Estimates, from a fitted model

ML-estimated bandgap [eV]:
DyHO2 | 5.4
VOsS | 0.43
SbSCl (space group Pnma) | 2.3
AgSbO2 | 2.6
Ce(AlSe2)3 | 2.2
Ba2YAlTe5 | 1.5
Sr0.99Eu0.01Ga12O19 | 4.8
Sm2MnNiS6 | 0.75
V2SeBr2 | 1.9
BaLi2GeTe4 | 1.2
Cr0.3Ga0.7CuO2 | 2.7
CaZrO1.67S1.33 | 3.1
V1.9Ru0.1SrO6 | 1.9
Ce0.7La0.3N | 1.0
Li0.12Cu1.88SnS3 | 1.0
ZnS0.89Se0.11 | 3.3
LiCa3O4 | 6.3
Mo0.69W0.31Se1.26S0.74 | 1.7
ReCu2MoHgO8 | 1.9
Mg0.95Pb0.05Br2 | 5.3
In0.51Al0.49P | 2.3
EuCdSbSe4 (space group Ama2) | 1.4
Na0.01Ag1.99HgI4 (space group I-4) | 2.4
KNdGeS4 (space group P21) | 3.2